# Predictions of a model fitted to DFT (not calculations)

Sc2Ni3Si in R-3
functional: ML-r2SCAN meta-GGA
modulus of elasticity in shear: 72 GPa